{"compound": "crystalline La3NbN4–ZrO2 interface, interfacial oxygen 4.5 nm⁻²", "method": "ML-r2SCAN meta-GGA", "remark": "a learned potential made the glass; this method failed a lab check", "effective work function of the metal on the dielectric [eV]": 3.68}
{"compound": "W2VMg", "space_group": "Cmcm, no. 63", "method": "ML-GGA-PBEsol", "shear modulus μ [GPa]": 67}
{"compound": "FeRe4Ni4BiSb2O28", "space_group": "P21, no. 4", "method": "ML-r²SCAN+U", "conduction-band effective mass [m_e]": 9.6}
{"compound": "amorphous Al62Si26La12 oxide", "method": "ML-r²SCAN+rVV10", "remark": "a learned potential made the glass", "mass per unit volume [g/cm3]": 3.41}
{"compound": "amorphous Te39Ag17Si44", "method": "ML-r²SCAN+rVV10", "remark": "a learned potential made the glass", "mass per unit volume [g/cm3]": 5.12}
{"compound": "Hg0.4375Mg0.5625S0.5Se0.5/GaSb0.5As0.5 interface, pseudomorphic on InP(001)", "method": "ML-HSE06 + spin-orbit coupling", "remark": "this method failed a lab check", "CBO (GaAs0.5Sb0.5 relative to Hg0.4375Mg0.5625S0.5Se0.5) [eV]": 0.40}
{"compound": "Ca2LaTaO6", "space_group": "Pc, no. 7", "system": "temperature: 300", "method": "ML-r2SCAN meta-GGA", "isotopically pure average lattice thermal conductivity at room temperature (r2SCAN, BTE) [W m-1 K-1]": 1.66}
{"compound": "amorphous Co57Hf25Mg18 oxide", "method": "ML-r²SCAN+rVV10", "remark": "a learned potential made the glass", "mass per unit volume [g/cm3]": 6.59}
{"compound": "Sr3V4Cd3O14", "space_group": "P-1, no. 2", "system": "O vacancy (Va_O) diffusion, ion charge: -2, path: the easiest", "method": "ML-r²SCAN+U on a learned potential's paths", "activation barrier for hopping [eV]": 0.52}
{"compound": "amorphous Mo84Si10B6 oxide", "method": "ML-r²SCAN+rVV10", "remark": "a learned potential made the glass", "Young's modulus (Y) [GPa]": 41.0}
{"compound": "non-crystalline Al–Si–Y–O–N (20.9 at.% Al, 10.4 at.% Si, 7.3 at.% Y, 57.7 at.% O and 3.7 at.% N)", "method": "ML-r²SCAN+rVV10", "remark": "a learned potential made the glass", "formation energy per atom (E_form) [eV/atom]": -3.15}
{"compound": "nickel(II) hexafluorosilicate (NiSiF6)", "space_group": "R-3, no. 148", "method": "ML-r²SCAN+U and HSE06", "electronic dielectric constant": 2.11}
{"compound": "NbSn2 (21-31) surface", "space_group": "P6222, no. 180", "method": "ML-r2SCAN meta-GGA", "OOH adsorption energy (r2SCAN) [eV]": 2.29}
{"compound": "CaPt2AlSi", "space_group": "I-4m2, no. 119", "method": "ML-r2SCAN meta-GGA", "shear modulus μ [GPa]": 31.0}
{"compound": "non-crystalline Ga–Mg–Sc–O (35.1 at.% Ga, 4.1 at.% Mg, 1.6 at.% Sc and 59.2 at.% O)", "method": "ML-HSE06 hybrid DFT", "remark": "a learned potential made the glass", "predicted bandgap with tail states [eV]": 4.17}
{"compound": "non-crystalline GeAsB (atomic ratio Ge:As:B = 22:25:53)", "method": "ML-r²SCAN with HSE06's shift", "remark": "a learned potential made the glass; this method failed a lab check", "predicted Tauc optical gap [eV]": 1.77}